Learned estimates of DFT results for known or invented materials (not calculations)

ML-r2SCAN+rVV10 run on HoAgTe2 (P3m1), neutral Te vacancy, Te-rich finished: E_f = 2.13 eV
ML-r2SCAN+U run on Bi7TaO16 (C222) finished: estimated band gap = 0.73 eV